- Mn₃Ra₂As₂O₂ (112) surface (I4/mmm): ML-r2SCAN meta-GGA average surface stress (fxx + fyy)/2 (positive in tension) 0.58 N/m
- Sr4Y3Au2 (P-3m1): ML-r2SCAN meta-GGA ε2 at 0.75 eV excluding the intraband (Drude) term 40.7
- Mg3BSb3H4C8N2 (P-1), at 300 K: ML-r2SCAN meta-GGA median phonon MFP for thermal transport 45 nm
- AlZn₂NaTe₄ (I4̄2m), at 300 K: ML-r2SCAN+rVV10 volumetric specific heat at constant volume 1.29 MJ/(m³ K)
- Bi₄CuRhLa₂ (P4̄m2): ML-r2SCAN+rVV10 reflectance at 550 nm 45.9 %
- Ti₂SrBaN₄ (Pm): ML-r2SCAN shifted to the HSE06 gap energy at which direct absorption first reaches 1 per micrometre 2.16 eV
- Cu₈GeSb₂ (C2/m): ML-r2SCAN meta-GGA plasmonic FOM (−Re ε/Im ε) at 633 nm 0.55
- PtMgBa₃O₆ (R3̄c): ML-r2SCAN meta-GGA intensity of the strongest IR band 1664 km/mol
- Zn₄La₃Sr (P4/mmm): ML-r2SCAN meta-GGA ε2 at 1.5 eV excluding the intraband (Drude) term 23.9
- Pt₂NiCa₂ (Immm): ML-r2SCAN meta-GGA reflectance at the dip 42.4 %
- C₁₀H₁₈O₁₀Ba (P1̄): ML-r2SCAN+rVV10 predicted direct-gap volume deformation potential aV 0.13 eV
- YTeNbO₆ (P2₁/c): ML-r2SCAN shifted to the HSE06 gap energy at which direct absorption first reaches 1 per micrometre 4.63 eV
- Ga₂Pt₃Na (P6/mmm): ML-r2SCAN meta-GGA reflectance at 450 nm 59.3 %
- Zn24NiV7O40 (I-4m2): ML-r2SCAN+U highest magnetic moment on any atom 1.62 μB
- MoP₂ (010)/monoclinic HfZrO₄ (001) [ferroelectric hafnia (100)]: ML-r2SCAN+rVV10 interface dipole Δ 0.40 eV
- Al₂CuIr₂NdV₂ (Pm): ML-r2SCAN meta-GGA ε2 at 3 eV excluding the intraband (Drude) term 16.7